At the ML-r²SCAN+rVV10 level, monoclinic C4H8Br2CoO2 (C2/c) (300 K) shows a lattice thermal diffusivity αL of 0.75 mm²/s. At the ML-r2SCAN level, monoclinic Sr2Ir2O2S3 (C2/m) (300 K) shows a lattice thermal diffusivity αL of 2.97 mm²/s. According to ML-r2SCAN, triclinic La2SeSF2 (P-1) (300 K) has a lattice thermal diffusivity αL of 1.41 mm²/s. At the ML-r²SCAN+rVV10 level, Ba2Mg2Ti2Ag4SnS12 (I222) (at 300 K) shows a lattice thermal diffusivity αL of 0.357 mm²/s. At the ML-r2SCAN level, monoclinic SrGeB2S6 (C2) (300 K) shows a lattice thermal diffusivity αL of 1.16 mm²/s. At the ML-r2SCAN level, monoclinic Ca2HfSnN4 (P2/m) (300 K) shows a lattice thermal diffusivity αL of 3.32 mm²/s. At the ML-r²SCAN+rVV10 level, monoclinic LiCuMgSiS4 (P2_1) (300 K) shows a lattice thermal diffusivity αL of 2.29 mm²/s. According to ML-r2SCAN, monoclinic Na2LiFeNi3O8 (Cc) (300 K) has a lattice thermal diffusivity αL of 2.52 mm²/s. According to ML-r2SCAN, K2S (Fm-3m) (at 300 K) has a lattice thermal diffusivity αL of 3.48 mm²/s. At the ML-r2SCAN level, orthorhombic barium aluminate (BaAl2O4) (Ama2) (300 K) shows a lattice thermal diffusivity αL of 0.84 mm²/s. At the ML-r²SCAN+rVV10 level, WMo3S8 (P-6m2) (at 300 K) shows a lattice thermal diffusivity αL of 46 mm²/s. According to ML-r²SCAN+rVV10, tetragonal La2Th2O5Te2 (I4/mmm) (300 K) has a lattice thermal diffusivity αL of 4.2 mm²/s. At the ML-r2SCAN level, tetragonal calcium magnesium oxide (CaMgO2) (P4/n) (300 K) shows a lattice thermal diffusivity αL of 2.36 mm²/s. At the ML-r2SCAN level, monoclinic Ca4SeO3 (P2/c) (300 K) shows a lattice thermal diffusivity αL of 2.93 mm²/s. According to ML-r2SCAN, cubic Cu3MoO6 (Pa-3) (300 K) has a lattice thermal diffusivity αL of 0.57 mm²/s. According to ML-r2SCAN, KYbGeO4 (P21) (at 300 K) has a lattice thermal diffusivity αL of 1.13 mm²/s. According to ML-r2SCAN, trigonal RaCa2MgSi2O8 (P-3m1) (300 K) has a lattice thermal diffusivity αL of 1.35 mm²/s. According to ML-r²SCAN+rVV10, rhombohedral Y4Te3Se3 (R3m) (300 K) has a lattice thermal diffusivity αL of 1.75 mm²/s. According to ML-r²SCAN+rVV10, orthorhombic CsNdZnSe3 (Cmcm) (300 K) has a lattice thermal diffusivity αL of 0.97 mm²/s. According to ML-r²SCAN+rVV10, ZnGa2Se4 (I-42m) (at 300 K) has a lattice thermal diffusivity αL of 6.3 mm²/s. At the ML-r2SCAN level, BaGeSi3O9 (P-6c2) (at 300 K) shows a lattice thermal diffusivity αL of 2.10 mm²/s. At the ML-r²SCAN+rVV10 level, monoclinic Zn14CdHgTe16 (Pm) (300 K) shows a lattice thermal diffusivity αL of 2.44 mm²/s. At the ML-r²SCAN+rVV10 level, monoclinic Na2HgS2 (P2_1/c) (300 K) shows a lattice thermal diffusivity αL of 0.59 mm²/s. According to ML-r2SCAN, Ba2SeF2 (I4/mmm) (at 300 K) has a lattice thermal diffusivity αL of 2.45 mm²/s.